Calculated results with some random noise added

We ran approximate HSE06 on the interstitial Cu atom carrying total charge +1 in MgO (rock-salt) and found that its energy barrier for diffusion (excluding formation) (in all three dimensions) is 0.67 eV.
We ran approximate r2SCAN on the 0 state of Ta atom at an interstitial site in WSe2 (P63/mmc) (bulk 2H, unpaired electrons: 5) (remark: If the spin changes on the way, to 1 unpaired electrons, the barrier in r2SCAN could be as low as 1.43 eV; If the spin changes on the way, to 3 unpaired electrons, the barrier in r2SCAN in the smaller cell could be as low as 1.36 eV) and found that its kinetic barrier to long-range diffusion (within the (0 0 1) plane) is 1.88 eV.